Cu10Fe3Zn2Sn5S20 (C2), (001) surface, from the bulk band edges by ML-DFT-HSE06 → E$_{vac}$ − E$_{CBM}$ 4.3 eV
orthorhombic NaCaAsS$_{3}$(110) surface (Cmce), from the bulk band edges by ML-DFT-HSE06 → E$_{vac}$ − E$_{CBM}$ 3.1 eV
Li8TaSb7O24 (R3), (10-17) surface, from the bulk band edges by ML-DFT-HSE06 → E$_{vac}$ − E$_{CBM}$ 4.6 eV
orthorhombic Na$_{4}$AsP$_{3}$H$_{8}$O$_{8}$(110) surface (C222), from the bulk band edges by ML-DFT-HSE06 → E$_{vac}$ − E$_{CBM}$ 0.7 eV
monoclinic Zn$_{2}$Mn$_{3}$O$_{8}$(100) surface (C2/m), from the bulk band edges by ML-DFT-HSE06 → E$_{vac}$ − E$_{CBM}$ 4.0 eV
orthorhombic MgO$_{2}$S$_{3}$(100) surface (Cmc2$_{1}$), from the bulk band edges by ML-r2SCAN+rVV10 → E$_{vac}$ − E$_{CBM}$ 3.5 eV
SrAcCu4O8 (P63/m), (0001) surface, from the bulk band edges by ML-DFT-HSE06 → E$_{vac}$ − E$_{CBM}$ 3.6 eV
SrFe3O5 (P1), (001) surface, from the bulk band edges by ML-DFT-HSE06 → E$_{vac}$ − E$_{CBM}$ 2.9 eV
tetragonal CsPb$_{2}$Cl$_{5}$(001) surface (I4/mcm), from the bulk band edges by ML-DFT-HSE06 → E$_{vac}$ − E$_{CBM}$ 1.5 eV
Ba4CdO6SZn2(1-10) slab (P-1, no. 2), from the bulk band edges by ML-r2SCAN+rVV10 → E$_{vac}$ − E$_{CBM}$ 1.2 eV
Sr3As14 (P21/c), (11-3) surface, from the bulk band edges by ML-DFT-r2SCAN → E$_{vac}$ − E$_{CBM}$ 3.2 eV
rhombohedral ordered HgS$_{0.25}$Se$_{0.75}$(01$\bar{1}$5) surface (R3m), from the bulk band edges by ML-DFT-HSE06 → E$_{vac}$ − E$_{CBM}$ 5.6 eV
rhombohedral Ba$_{2}$Mg(GaO$_{3}$)$_{2}$(0001) surface (R$\bar{3}$m), from the bulk band edges by ML-DFT-r2SCAN → E$_{vac}$ − E$_{CBM}$ 0.3 eV
monoclinic Li$_{2}$MnCrO$_{4}$(100) surface (C2/c), from the bulk band edges by ML-r2SCAN+U → E$_{vac}$ − E$_{CBM}$ 2.4 eV
tetragonal KNa$_{2}$CrO$_{4}$(102) surface (I$\bar{4}$2m), from the bulk band edges by ML-DFT-HSE06 → E$_{vac}$ − E$_{CBM}$ 1.8 eV
monoclinic FeSb$_{2}$S$_{4}$H(001) surface (C2/m), from the bulk band edges by ML-DFT-HSE06 → E$_{vac}$ − E$_{CBM}$ 4.4 eV
trigonal ZnInSbF$_{6}$(0001) surface (P3), from the bulk band edges by ML-DFT-HSE06 → E$_{vac}$ − E$_{CBM}$ 2.2 eV
monoclinic BiP$_{3}$S$_{6}$(10$\bar{2}$) surface (P2$_{1}$/m), from the bulk band edges by ML-r2SCAN+rVV10 → E$_{vac}$ − E$_{CBM}$ 4.5 eV
Sm4Cu6MnS10 (P-1), (01-1) surface, from the bulk band edges by ML-DFT-r2SCAN (remark: 4f levels left out) → E$_{vac}$ − E$_{CBM}$ 3.2 eV
orthorhombic Sr$_{4}$B$_{2}$ON$_{4}$(001) surface (Cmce), from the bulk band edges by ML-DFT-r2SCAN → E$_{vac}$ − E$_{CBM}$ 0.9 eV
monoclinic Sr$_{4}$Ca$_{7}$MgS$_{8}$O$_{4}$(11$\bar{1}$) surface (C2/c), from the bulk band edges by ML-DFT-HSE06 → E$_{vac}$ − E$_{CBM}$ 1.0 eV
tetragonal MgSiAs$_{2}$ (magnesium silicon arsenide) (I$\bar{4}$2d), (110) slab, from the bulk band edges by ML-DFT-r2SCAN → E$_{vac}$ − E$_{CBM}$ 3.8 eV
AlZn3Ag4As3S14 (Pna21), (110) surface, from the bulk band edges by ML-DFT-r2SCAN → E$_{vac}$ − E$_{CBM}$ 4.4 eV
orthorhombic SrMn$_{2}$(P$_{2}$O$_{7}$)F$_{2}$(100) surface (Pmmn), from the bulk band edges by ML-DFT-HSE06 → E$_{vac}$ − E$_{CBM}$ 1.6 eV